| crystal | symmetry | case | theory | remark | result |
|---|---|---|---|---|---|
| amorphous Si0.7La0.3O1.35N0.34 on top of monolayer MoTe2 | - | - | ML-r²SCAN with hybrid band edges | a learned potential made the glass; this method failed a lab check | conduction-edge offset (Si0.7La0.3O1.35N0.34 relative to MoTe2) 2.22 eV |
| Zr13In3 | Amm2 | - | ML-DFT (r2SCAN) | - | intraband plasma frequency 2.31 eV |
| Sr3MgO | P63/mmc | - | ML-hybrid DFT (HSE06) | - | estimated band gap 0.00 eV |
| Zn10In3Ga2Ag5Te20 | I-42m | - | ML-r²SCAN+rVV10 | - | incompressibility 48.4 GPa |
| Bi | I41/amd | dilute-limit Pd incorporation | ML-DFT (r2SCAN) | - | enthalpy of dissolution of the solute from its elemental form 0.09 eV |
| ScMnAu2 | P4/mmm | - | ML-DFT (r2SCAN) | - | modulus of rigidity (G) 39.0 GPa |
| glassy Ge18.9Sn9In6.5O65.6 | - | - | ML-r²SCAN+rVV10 | a learned potential made the glass | mass density ρm 5.33 g/cm3 |
| Y5Co5Al | Cmcm | - | ML-DFT-PBEsol | - | ΔEf -0.25 eV/atom |
| NiAl(111) [Pm-3m]/GaCu3(110) [Pm-3m] junction, fit 4 | - | - | ML-r²SCAN+rVV10 | this method failed a lab check | W_sep 3.66 J/m² |
| ScAlP2 | I-42d | P vacancy, in the growth that favours it most | ML-r²SCAN with HSE06 band edges | further charges may be stable | E_form (EF at midgap) 2.09 eV |
| cation-ordered wurtzite Zn3WN4 | - | Zn vacancy diffusion, ion charge: 2, path: the easiest | ML-r²SCAN on a learned potential's paths | - | diffusion barrier 1.20 eV |
| Sr3Al | Cmcm | - | ML-r²SCAN+rVV10 | - | intraband plasma frequency 1.96 eV |
| Cu3Ga3Te4Se2 | C2 | vanadium at the Cu position | ML-hybrid DFT (HSE06) | further charges may be stable | donor level (+/0) above Ev 1.16 eV |
| crystalline W3ZrN4/amorphous HfO2, with 4.5 O/nm² at the interface | - | - | ML-DFT (r2SCAN) | a learned potential made the glass; this method failed a lab check | eWF 4.57 eV |
| Y2Sc4AlSi3 | P-4m2 | - | ML-DFT (r2SCAN) | - | intraband plasma frequency 2.38 eV |
| glassy Te26.7Si6.7O66.7 | - | - | ML-r²SCAN with HSE06's shift | a learned potential made the glass; this method failed a lab check | estimated optical band gap Eg from the Tauc plot 3.65 eV |
| Al9Co15Si4Ge6Pt6 | Cm | (0 0 1) face | an ML model of the study of adsorption in HSE06+D4 (starting from r²SCAN's structures) | - | H* adsorption energy ΔE_ads (hybrid DFT, HSE06+D4) -0.54 eV |
| Y2ZrC3 | Immm | (010) surface | ML-DFT (r2SCAN) | - | work function φ 3.14 eV |
| Ta2Zn | I4/mmm | one zinc and one tantalum atom with their lattice sites swapped, charge: 0 | ML-DFT (r2SCAN) | - | formation energy of a close antisite pair 1.45 eV |
| Cs3P2 | C2/c | (111) surface | ML-r²SCAN+rVV10 | - | work function φ 1.53 eV |
| crystalline W3TiN4/amorphous HfO2 | - | - | ML-DFT (r2SCAN) | a learned potential made the glass; this method failed a lab check | eWF 4.21 eV |
| Ta2NbIr3 | Imma | - | ML-DFT (r2SCAN) | - | ΔEf -0.63 eV/atom |
| Y3ScGa4O12 | Ia-3 | - | ML-r²SCAN+rVV10 | - | modulus of rigidity (G) 86 GPa |
| SrAlO(BO3) | Pccn | (010) surface, from the bulk band edges | ML-r²SCAN+U | - | ionization potential (IP) 6.11 eV |
| Sc6V14Te3O35 | P-1 | (2 1 2) face | ML-RPBE | - | N adsorption energy (RPBE) 0.32 eV |
| Sb(0001) on top of Ti-terminated TiB2(0001) | - | - | ML-r²SCAN+rVV10 | this method failed a lab check | W_sep 2.25 J/m² |
| YIr–CdSe(000-1) interface | - | - | ML-r²SCAN with HSE06 band edges | this method failed a lab check | barrier height ΦBn -0.08 eV |
| RbCoAs3S6 | P31c | at 300 kelvin | ML-DFT (r2SCAN) | - | isotope-pure lattice thermal conductivity (LTC) 0.82 W/mK |
| Br2O5 | P21/c | - | ML-DFT (r2SCAN) | - | conduction-band effective mass 1.46 mₑ |
| amorphous Hf$_{0.91}$Al$_{0.09}$O$_{1.039}$N$_{0.61}$ | - | - | ML-r²SCAN+rVV10 | a learned potential made the glass | mass density ρm 9.56 g/cm3 |
| AgGaSbSe4 | Imma | - | ML-DFT (r2SCAN) | - | ΔEf -0.33 eV/atom |
| Nb4ON2 | Ama2 | - | ML-DFT-PBEsol | - | incompressibility 288 GPa |